non-crystalline Al0.48W0.22Si0.17In0.13O1.92
functional: ML-r2SCAN+rVV10
remark: a learned potential made the glass
average distance between bonded atoms: 1.84 Å

SrNb2Ga4 in I4/mmm
functional: ML-r2SCAN meta-GGA
interconnect figure of merit ρλ: 16 ×10⁻¹⁶ Ω m²